Values estimated by a neural network for possibly hypothetical materials

| Crystal | Symmetry | Case | Functional | Result |
|---|---|---|---|---|
| NiWSiO6 | P2, No. 3 | - | ML-r2SCAN+U | effective mass of electrons 3 m0 |
| Pd7Zn | Fm-3m, No. 225 | neutral Zn vacancy, zinc chemical potential at its upper limit | ML-r2SCAN meta-GGA | defect formation energy 2.6 eV |